Neither calculated nor measured, every value below is a machine-learned model's estimate of what the named method would find. Some random noise has been added.

For P on the Si sublattice in the interfacial region of a-Ti₀.₆Zn₀.₄O₁.₆/SiGe(001) (remark: an idealized interface; a learned potential made the glass), the best-site segregation energy expected from estimated r2SCAN meta-GGA is -0.3 eV.
Turning to C on a host lattice site at the plane of contact between ZrGe (FeB type) and SiGe(110) (remark: an idealized interface), the estimated r2SCAN meta-GGA segregation energy amounts to -0.7 eV.
Note on Al at an interstitial site at an interface site in the Nb₃Ge (A15)/Si(001) stack (remark: an idealized interface): minimum segregation energy (interface minus semiconductor interior, at the most favourable site) with estimated r2SCAN meta-GGA is -2.69 eV.
For reference, the estimated r2SCAN meta-GGA dopant segregation energy (best interface site relative to the semiconductor interior, negative if the interface is preferred) for Mg substituting for Ge at the boundary between Ge(110) and a film of NbIr₃ (remark: an idealized interface) is -2.44 eV.
The estimated r2SCAN meta-GGA data give the interfacial segregation energy for one Nb atom in an interstitial position at the YCu₅/Si(110) interface (remark: an idealized interface) as -1.7 eV.
Result for interstitial Au placed at the In-on-SiGe(001) interface (remark: an idealized interface), estimated r2SCAN meta-GGA level, interface segregation energy (lowest-energy interface site minus semiconductor bulk site): -3.22 eV.
In this work, the segregation energy per dopant atom for the Ti₂Pd (relaxed from COD 1522585)/Si(110) interface with a single Se atom replacing Si (remark: an idealized interface) at the estimated r2SCAN meta-GGA level is -2.60 eV.
Going by estimated r2SCAN meta-GGA, the interface segregation energy (lowest-energy interface site minus semiconductor bulk site) for a single S atom replacing Si placed at the Sn-on-Si(001) interface (remark: an idealized interface) should be about -2.1 eV.
Evaluating the dopant segregation energy (best interface site relative to the semiconductor interior, negative if the interface is preferred) for the Na_i defect at an interface site in the VSi₂/Ge(110) stack (remark: an idealized interface) with estimated r2SCAN meta-GGA gives -2.3 eV.
The estimated r2SCAN meta-GGA result for the segregation energy (dopant energy at the best interface site minus that inside the semiconductor) of the Zr_i defect at the interface between Y₅Sn₃ and Si(001) (remark: an idealized interface) is -1.5 eV.
We report the estimated r2SCAN meta-GGA dopant segregation energy (positive if the dopant prefers the semiconductor interior to every interface site) for an extra Ag atom between lattice sites at the plane of contact between Ni₂Ga₃ and Si(001) (remark: an idealized interface) as -2.36 eV.
With the estimated r2SCAN meta-GGA functional, the segregation energy per dopant atom for the IrO₂/Si(110) heterointerface hosting the Zn_i defect (remark: an idealized interface) works out to about -1.13 eV.
Next is Ru at an interstitial site at the buried interface of Rh₂Ge-covered SiGe(001) (remark: an idealized interface), where estimated r2SCAN meta-GGA puts the energy of segregation (dopant at the optimal interface site minus dopant in the semiconductor) at -2.72 eV.
Estimated r2SCAN meta-GGA | Hf at an interstitial site at the plane of contact between Zr₅Pb₃ and Si(001) (remark: an idealized interface) | segregation energy per atom (most stable interface position minus a position inside the semiconductor) | -2.6 eV
The estimated r2SCAN meta-GGA number for the dopant segregation energy (best interface site relative to the semiconductor interior, negative if the interface is preferred) of the W_i defect at the buried interface of RuO₂ (rutile type)-covered Si(110) (remark: an idealized interface) is -0.6 eV.
Going by estimated r2SCAN meta-GGA, the segregation energy for an interface between ZrIr₂ (relaxed from COD 1522490) and Si(001) containing the Sn-on-Si substitution (remark: an idealized interface) should be -0.31 eV.
Note that the estimated r2SCAN meta-GGA interface segregation energy (referenced to the dopant inside the semiconductor, negative if the best interface site attracts it) for an interstitial Pt atom at the interface of Si(001) with an overlayer of NiB (relaxed from COD 9008947) (remark: an idealized interface) is -2.2 eV.
